Output of a DFT surrogate (not calculations)

ML-DFT (PBEsol) predicts that the (111) LaRuIrAs2 surface [P42/mnm, #136] has a work function φ of 4.03 eV.